formula  space group  functional  estimated band gap [eV]
PbInF7  P21  ML-HSE06  3.8